Properties predicted by machine learning (not calculations)

1. SiSe [Cmc2_1]: ML-r2SCAN+rVV10 shifted to the HSE06 gap birefringence at long wavelengths 0.38
2. NbO(PO4) [Cc]: ML-r2SCAN+U shifted to the HSE06 gap birefringence at long wavelengths 0.094
3. Ba4AgGaS6 [P21/c]: ML-r2SCAN+rVV10 shifted to the HSE06 gap birefringence at long wavelengths 0.035
4. RbKBe2Br6 [C2/c]: ML-r2SCAN+rVV10 shifted to the HSE06 gap birefringence at long wavelengths 0.0143
5. C4H5CdBrN2O3 [P2_1/c]: ML-r2SCAN+rVV10 shifted to the HSE06 gap birefringence at long wavelengths 0.164
6. BaBi4Si3O13 [P6_3]: ML-r2SCAN shifted to the HSE06 gap birefringence at long wavelengths 0.029
7. Cs2SrEuSb2 [P-4m2]: ML-r2SCAN+rVV10 shifted to the HSE06 gap birefringence at long wavelengths 0.0213
8. NaCa2LaSe4 [P2/m]: ML-r2SCAN+rVV10 shifted to the HSE06 gap birefringence at long wavelengths 0.067
9. B4H9C4Cl2O2 [Cmc2_1]: ML-r2SCAN+rVV10 shifted to the HSE06 gap birefringence at long wavelengths 0.081
10. KZrS3 [C2/c]: ML-r2SCAN+rVV10 shifted to the HSE06 gap birefringence at long wavelengths 0.27
11. BaSrEuV2O8 [P-1]: ML-r2SCAN shifted to the HSE06 gap birefringence at long wavelengths 0.243
12. LaSiO3F [P-62c]: ML-r2SCAN shifted to the HSE06 gap birefringence at long wavelengths 0.0132
13. NaTlGe2Br6 [R3]: ML-r2SCAN+rVV10 shifted to the HSE06 gap birefringence at long wavelengths 0.031
14. C13H16ClNOS [P-1]: ML-r2SCAN+rVV10 shifted to the HSE06 gap birefringence at long wavelengths 0.262
15. W5Se4S6 [R3m]: ML-r2SCAN shifted to the HSE06 gap birefringence at long wavelengths 0.68
16. Li8CaSn7Au8Cl32 [Imma]: ML-r2SCAN+U shifted to the HSE06 gap birefringence at long wavelengths 0.067
17. EuReH9 [P6_3/mmc]: ML-r2SCAN shifted to the HSE06 gap birefringence at long wavelengths 0.085
18. Ba2(BO3)Br [P-3m1]: ML-r2SCAN shifted to the HSE06 gap birefringence at long wavelengths 0.0263
19. Cs3PTe3 [C2/m]: ML-r2SCAN+rVV10 shifted to the HSE06 gap birefringence at long wavelengths 0.271
20. Li2CrV(As2O7)2 [P1]: ML-r2SCAN+U shifted to the HSE06 gap birefringence at long wavelengths 0.056
21. Cs5TlI6 [C2/m]: ML-r2SCAN+rVV10 shifted to the HSE06 gap birefringence at long wavelengths 0.0014
22. C26H24F6Mn2P2 [P-1]: ML-r2SCAN+rVV10 shifted to the HSE06 gap birefringence at long wavelengths 0.113
23. C5H13ClN2O [P2_1]: ML-r2SCAN+rVV10 shifted to the HSE06 gap birefringence at long wavelengths 0.050
24. Li2BeI4 [Pnma]: ML-r2SCAN+rVV10 shifted to the HSE06 gap birefringence at long wavelengths 0.0178
25. BaSm2Se4 [Pnma]: ML-r2SCAN+rVV10 shifted to the HSE06 gap birefringence at long wavelengths 0.057
26. RbSrPdO3(OH) [P2_1]: ML-r2SCAN shifted to the HSE06 gap birefringence at long wavelengths 0.161
27. BaGaPbH [P-1]: ML-r2SCAN+rVV10 shifted to the HSE06 gap birefringence at long wavelengths 0.95
28. KNa3Li4Zn4S8 [P-1]: ML-r2SCAN+rVV10 shifted to the HSE06 gap birefringence at long wavelengths 0.034
29. KCuTeS6 [P312]: ML-r2SCAN+U shifted to the HSE06 gap birefringence at long wavelengths 0.74
30. Ba2CuMgP2F14 [P-1]: ML-r2SCAN shifted to the HSE06 gap birefringence at long wavelengths 0.042
31. CsMnScSe3 [Cmcm]: ML-r2SCAN+rVV10 shifted to the HSE06 gap birefringence at long wavelengths 0.230
32. Li2TeO4 [C2/c]: ML-r2SCAN shifted to the HSE06 gap birefringence at long wavelengths 0.055